Surrogate-model predictions

* hexagonal Be(10-11)/orthorhombic ScGe(010): ML-estimated r²SCAN+rVV10 work of separation 2.32 J/m²
* tetragonal Ta2Ni(110)/fcc Pd(111): ML-estimated r²SCAN+rVV10 work of separation 5.64 J/m²
* Al3Sc(111)/ReO3(110) interface: ML-estimated r²SCAN+rVV10 (remark: this method has passed no lab check, and failed one on pairs that react) work of separation 2.01 J/m²
* tetragonal Zr3Te(101)/hexagonal Dy(0001): ML-estimated r²SCAN+rVV10 work of separation 2.28 J/m²
* Im-3m W(100) on I-4 Zr3Te(100): ML-estimated r²SCAN+rVV10 work of separation 4.13 J/m²
* tetragonal Mo2B(001)/hexagonal AuSn(10-10): ML-estimated r²SCAN+rVV10 work of separation 2.95 J/m²
* orthorhombic YSi(010)/rhombohedral B(10-11): ML-estimated r²SCAN+rVV10 (remark: this method failed a lab check: work of separation) work of separation 3.14 J/m²
* L10 MnPt(001)/cubic LaSn3(110): ML-estimated r²SCAN+rVV10 work of separation 2.59 J/m²
* La(001)/MgO(001) interface: ML-estimated r²SCAN+rVV10 (remark: this method failed a lab check: a work of adhesion's change between two substrates) work of separation 0.47 J/m²
* hexagonal Pd2Si(0001)/cubic V3Si(111): ML-estimated r²SCAN+rVV10 work of separation 4.7 J/m²
* R-3c TeO3(11-20) on P42/mnm GeO2(100): ML-estimated r²SCAN+rVV10 work of separation 2.29 J/m²
* P-421c Pd4S(001) on Fm-3m ThN(100): ML-estimated r²SCAN+rVV10 work of separation 3.92 J/m²